Surrogate-model predictions for possibly hypothetical materials (not calculations):

Formula	Space group	Theory	Remark	Result
tetragonal Zr2AgMg	P4/mmm, tetragonal	ML-r2SCAN	-	estimated band-gap energy 0.00 eV
interface of β-Al1.25In0.5Ga0.25O3 with β-Al0.75Ga1.25O3 grown on β-Al0.75Ga1.25O3(010)	-	an ML model of a dielectric-dependent hybrid + spin-orbit coupling	this method failed a lab check	valence band discontinuity ΔE_v (positive if higher in β-Al1.25In0.5Ga0.25O3) -0.12 eV
Sn2Pt3Rh3	Pmmn	ML-r2SCAN	-	estimated band-gap energy 0.00 eV
triclinic Cs2Ga6Sn2Te7IN3	P-1, triclinic	ML-r²SCAN+rVV10	without LO-TO splitting	highest Γ-point phonon frequency 757 1/cm
Yb(110) with a TaB2(10-11) overlayer, fit 2	-	ML-r²SCAN+rVV10	this method failed a lab check	work of separation W_sep 2.40 J m⁻²
Ir(110)–1L-ZrNCl interface	-	ML-r²SCAN+rVV10	-	rigid work of separation 0.64 J m⁻²
tetragonal Cu6InB	P4/mmm, tetragonal	ML-r2SCAN	-	free-carrier plasma frequency 6.59 eV
trigonal Li2Si4O9	P-3c1, trigonal	ML-r²SCANh	without LO-TO splitting	highest Γ-point phonon frequency 1056 1/cm
Si/Zn/Ga-doped SnO2 glass (15 cation % Si, 4 cation % Zn and 4 cation % Ga)	-	ML-r2SCAN	a learned potential made the glass	dielectric constant κ (static) 13.0
bilayer LiI(H2O)2	-	ML-r²SCAN+rVV10	this method failed a lab check	ideal work of separation 0.346 J m⁻²
Ta-Hf-W-O glass (cation ratio Ta:Hf:W = 74:20:6)	-	ML-r²SCAN+rVV10	a learned potential made the glass	Young's modulus of elasticity 92 GPa
orthorhombic CsZr12Si12Te7Se5I	Amm2, orthorhombic	ML-r²SCAN+rVV10	-	bulk modulus B_0 49.0 GPa
amorphous Ti78Sb22	-	ML-r2SCAN	a learned potential made the glass	formation energy -0.23 eV per atom
orthorhombic Nb2Pd8Ga	Immm, orthorhombic	ML-r2SCAN	-	formation energy per atom -0.44 eV per atom
tungsten-carbon-oxygen glass (18 at.% W, 69 at.% C and 13 at.% O, mass density 2.537 g cm⁻³)	-	ML-r²SCAN+rVV10	a learned potential made the glass	Young's modulus of elasticity 291 GPa
yttrium-tellurium-selenium glass (6 at.% Y, 91 at.% Te and 3 at.% Se)	-	ML-r²SCAN+rVV10	a learned potential made the glass	Young's modulus of elasticity 20.0 GPa